Machine-learning estimates, not calculations

Q: What does estimated r2SCAN+rVV10 give for Ca2Al2O5(010) [Ima2] on top of IrF3(01-12) [R-3c]?
A: The work of separation (WoS) is 2.56 J m-2.

Q: What does estimated r2SCAN+rVV10 give for Pt2Ge3(100) [Pnma] on top of AgInO2(01-12) [R-3m] (remark: this method failed a lab check: work of separation)?
A: The work of separation (WoS) is 1.46 J m-2.

Task: estimate the estimated r2SCAN+rVV10 result for the SrHfO3(001)–Mo(110) interface (remark: this method failed a lab check: a work of adhesion's change between two substrates).
Answer: interfacial cleavage energy 1.94 J m-2

Q: What does estimated r2SCAN+rVV10 give for P-3m1 TiTe2(0001) on Pnnm Ti2Se(110)?
A: The work of separation (WoS) is 1.78 J m-2.

Q: What does estimated r2SCAN+rVV10 give for P-4m2 HgCdTe2(001) [zincblende (100)] on Fm-3m KBr(100)?
A: The work of separation (WoS) is 0.28 J m-2.

Task: estimate the estimated r2SCAN+rVV10 result for AlNbO4(110) [C2/m] on top of ZrS3(001) [P21/m].
Answer: work of separation (WoS) 0.38 J m-2

Task: estimate the estimated r2SCAN+rVV10 result for Cmcm ZrSi2(021) on P63/mmc Tl(10-10).
Answer: work of separation (WoS) 1.1 J m-2

Task: estimate the estimated r2SCAN+rVV10 result for RbO(001) [Immm] on top of Ba2ZnN2(001) [I4/mmm].
Answer: work of separation (WoS) 0.38 J m-2

Q: What does estimated r2SCAN+rVV10 give for Fe(111) [Im-3m] on top of PtSb(10-11) [P63/mmc]?
A: The work of separation (WoS) is 3.04 J m-2.

Task: estimate the estimated r2SCAN+rVV10 result for YZn(111) [Pm-3m] on top of CuTe(001) [Pmmn].
Answer: work of separation (WoS) 1.8 J m-2

Q: What does estimated r2SCAN+rVV10 give for TiSb2(101) [I4/mcm] on top of Cu(111) [Fm-3m]?
A: The work of separation (WoS) is 2.15 J m-2.

Q: What does estimated r2SCAN+rVV10 give for Fd-3m TiW(100) [bcc (100)] on P42/ncm AuI(001) (remark: this method failed a lab check: work of separation)?
A: The work of separation (WoS) is 1.41 J m-2.

Task: estimate the estimated r2SCAN+rVV10 result for TiSi2(001) [Cmcm] on top of Sr2Sn(001) [Pnma] (remark: this method failed a lab check: work of separation).
Answer: work of separation (WoS) 1.12 J m-2

Task: estimate the estimated r2SCAN+rVV10 result for La2BiO2(103) [I4/mmm] on top of WC(10-11) [P-6m2].
Answer: work of separation (WoS) 1.89 J m-2

Task: estimate the estimated r2SCAN+rVV10 result for Pd7Se4(010) [P21212] on top of Ag4SiO4(111) [P42/n] (remark: this method failed a lab check: work of separation).
Answer: work of separation (WoS) 1.62 J m-2

Task: estimate the estimated r2SCAN+rVV10 result for Au(111) [Fm-3m] on top of Ti3SiC2(0001) [P63/mmc].
Answer: work of separation (WoS) 4.33 J m-2

Task: estimate the estimated r2SCAN+rVV10 result for NiO(100) [Fm-3m] on top of TeO2(110) [P41212].
Answer: work of separation (WoS) 0.83 J m-2

Q: What does estimated r2SCAN+rVV10 give for the Na2O(110)–In(101) interface (remark: this method failed a lab check: a work of adhesion's change between two substrates)?
A: The interfacial cleavage energy is 1 J m-2.

Q: What does estimated r2SCAN+rVV10 give for Fe(110) [Im-3m] on top of GaP(110) [F-43m] (remark: this method failed a lab check: work of separation)?
A: The work of separation (WoS) is 2.49 J m-2.

Q: What does estimated r2SCAN+rVV10 give for TlSbTe2(01-12) [R-3m] on top of Pr2O2Te(101) [I4/mmm]?
A: The work of separation (WoS) is 0.47 J m-2.

Task: estimate the estimated r2SCAN+rVV10 result for Hf2Si(211) [I4/mcm] on top of Cr(111) [Im-3m].
Answer: work of separation (WoS) 3.51 J m-2

Task: estimate the estimated r2SCAN+rVV10 result for P42/mnm MoO2(100) on R-3c Ti2O3(01-12).
Answer: work of separation (WoS) 2.68 J m-2

Task: estimate the estimated r2SCAN+rVV10 result for Sb(0001) [R-3m] on top of Co(111) [Fm-3m].
Answer: work of separation (WoS) 1.69 J m-2

Q: What does estimated r2SCAN+rVV10 give for F-43m CdSe(111)A on R-3m B(10-11)?
A: The work of separation (WoS) is 1.58 J m-2.

Q: What does estimated r2SCAN+rVV10 give for ThIr5(10-10) [P6/mmm] on top of Zr3Te(110) [I-4]?
A: The work of separation (WoS) is 5.7 J m-2.

Q: What does estimated r2SCAN+rVV10 give for Pm-3m AuZn(100) on I41/amd TiO2(101) (remark: this method failed a lab check: work of separation)?
A: The work of separation (WoS) is 1 J m-2.

Q: What does estimated r2SCAN+rVV10 give for ZnSnAs2(110) [I-42d] on top of Ca2PI(10-14) [R-3m]?
A: The work of separation (WoS) is 0.73 J m-2.

Q: What does estimated r2SCAN+rVV10 give for Ta3B2(100) [P4/mbm] on top of LaCuO2(01-12) [R-3m] (remark: this method failed a lab check: work of separation)?
A: The work of separation (WoS) is 2.39 J m-2.

Task: estimate the estimated r2SCAN+rVV10 result for Cmcm CaAg(001) on P-3m1 Ta2C(01-11).
Answer: work of separation (WoS) 2.24 J m-2

Task: estimate the estimated r2SCAN+rVV10 result for SrMg2N2(0001) [P-3m1] on top of SrSe(100) [Fm-3m].
Answer: work of separation (WoS) 0.59 J m-2

Q: What does estimated r2SCAN+rVV10 give for Ni(111) [Fm-3m] on top of CaGeN2(110) [I-42d] (remark: this method failed a lab check: work of separation)?
A: The work of separation (WoS) is 2.08 J m-2.

Q: What does estimated r2SCAN+rVV10 give for MoS2(0001) [R3m] on top of NaMgF3(001) [Pnma]?
A: The work of separation (WoS) is 0.21 J m-2.